* Mo$_{49}$Na$_{37}$Ta$_{14}$ glass: ML-r2SCAN meta-GGA (remark: a learned potential made the glass) formation energy 0.40 eV/atom
* RbKGeS3 [C2/m]: ML-r2SCAN+rVV10 hole mass 2.70 m_e
* amorphous Hf$_{0.58}$Sc$_{0.26}$La$_{0.16}$O$_{1.79}$: ML-r2SCAN meta-GGA (remark: a learned potential made the glass) static dielectric constant 20.6
* F-terminated diamond (100) contacted by NiAs$_2$: ML-r2SCAN with HSE06 band edges (remark: this method failed a lab check) electron barrier 1.78 eV
* rock salt-structured TiN (110)/Pb (001) interface: ML-r2SCAN+rVV10 (remark: this method failed a lab check) work of separation 1.54 J/m²
* tetragonal SmPd4P2 [No. 136], (310) facet: ML-r2SCAN meta-GGA work function 4.28 eV
* Pd3Ag3Zn2 [Immm]: ML-r2SCAN meta-GGA estimated band gap 0.00 eV
* (001) Ni$_{31}$Bi$_{29}$O surface [P1, #1]: an ML model of the study of adsorption in HSE06+D4 (starting from r2SCAN's structures) adsorption energy of F by HSE06+D4 -0.03 eV
* Rb3CeSc3O8 [R-3m]: ML-r2SCAN meta-GGA hole mass 2.33 m_e
* Si (110) contacted by HfZn$_2$: ML-r2SCAN with HSE06 band edges (remark: this method failed a lab check) electron barrier 0.36 eV
* bcc molybdenum, single arsenic impurity atom: ML-r2SCAN meta-GGA heat of solution from its element 0.46 eV
* In$_{0.1875}$Ga$_{0.8125}$As$_{0.5625}$P$_{0.4375}$/In$_{0.1875}$Ga$_{0.8125}$As$_{0.625}$Sb$_{0.375}$ heterojunction, coherently strained to (110)-oriented GaAs: ML-HSE06 + spin-orbit coupling (remark: this method failed a lab check) electron barrier from the first layer into the second -0.09 eV
* Sr2SiO4 [I-42d]: ML-r2SCAN, quasi-harmonic to first order mean linear thermal expansion at 300 K by r2SCAN 7.1 10⁻⁶/K
* Na$_2$Li$_4$Zn$_3$Sn$_3$S$_{12}$ [I-4, #82]: ML-HSE06 hybrid DFT estimated band gap 3.23 eV
* (100) Cs$_6$Al$_2$CdTeS$_6$ surface [P2$_1$/c, #14]: ML-r2SCAN+rVV10 ionization energy 3.36 eV
* ordered Mg$_{0.5}$Hg$_{0.5}$SiP$_2$ [I-4, #82], phosphorus vacancy defect (v$_{P}$): ML-HSE06 hybrid DFT (remark: further charges may be stable) transition level above valence band (+1/0) 0.91 eV
* SrMgB$_2$O$_5$ [P2$_1$/c, #14], nitrogen replacing oxygen (N$_{O}$): ML-r2SCAN with HSE06 band edges (remark: further charges may be stable) transition level above valence band (0/-1) 2.51 eV
* La$_2$Al$_2$NiSn$_2$Pt [P3m1, #156]: ML-r2SCAN meta-GGA energy of formation -0.81 eV/atom
* LaTlGeO$_5$ [P6$_3$cm, #185]: ML-r2SCAN meta-GGA mean electron mass 0.41 m_e
* (211) LiPt$_3$N$_4$ surface [Pmma, #51]: ML-r2SCAN meta-GGA work function 5.08 eV
* K$_{14}$Sn$_2$Te$_9$ [P-1, #2]: ML-r2SCAN+rVV10 hole mass 11.1 m_e
* stannite copper iron tin sulfide: ML-r2SCAN and PBEsol+U electronic permittivity 12.1
* MgBeSn$_2$As$_4$ [I-4, #82]: ML-r2SCAN meta-GGA (remark: without LO-TO splitting) top optical phonon 460 cm-1
* amorphous Si$_{0.8}$Ga$_{0.2}$O$_{1.9}$/GaP insulator-semiconductor interface: ML-r2SCAN with hybrid band edges (remark: a learned potential made the glass; this method failed a lab check) electron barrier 2.32 eV
* NbMg$_2$N$_3$ [P-6m2, #187]: ML-r2SCAN+rVV10 energy of formation -1.13 eV/atom
* amorphous Y$_{0.55}$Zr$_{0.39}$Nb$_{0.06}$O$_{1.755}$: ML-r2SCAN+rVV10 (remark: a learned potential made the glass) density 5.31 g/cm³
* amorphous SiO$_2$ with a largely disordered Pb$_3$Ir metal gate: ML-r2SCAN meta-GGA (remark: a learned potential made the glass; this method failed a lab check) effective work function 3.80 eV
* Sr$_9$NdYO$_{12}$ [Cmmm, #65]: ML-r2SCAN meta-GGA shear modulus 60 GPa
* K2ZnSb(SH)S3 [P-1], Br on S's site: ML-HSE06 hybrid DFT (remark: further charges may be stable) transition level above valence band (+1/0) 2.01 eV
* Bi$_2$CuS$_3$ [P-1, #2]: ML-r2SCAN+rVV10 mean electron mass 0.45 m_e
* SnInSb [Pmmm, #47]: ML-r2SCAN meta-GGA energy of formation 0.03 eV/atom
* Ca$_{10}$Ac$_4$O$_3$ [I4/mmm, #139]: ML-r2SCAN meta-GGA shear modulus 18.4 GPa